# Values estimated by a neural network (not first-principles results)

Within ML-HSE06 + SOC, the Si<sub>0.84375</sub>Ge<sub>0.15625</sub>/C<sub>0.46875</sub>Sn<sub>0.53125</sub> heterojunction grown on Ge<sub>0.9</sub>Sn<sub>0.1</sub>(001) (remark: this method failed a lab check) is found to have an electron barrier from the first layer into the second layer of 0.71 eV.

Within ML-HSE06 + SOC, GaP0.625Sb0.375/Zn0.1875Mg0.8125S on GaAs(001) (remark: this method failed a lab check) is found to have an electron barrier from the first layer into the second layer of 0.12 eV.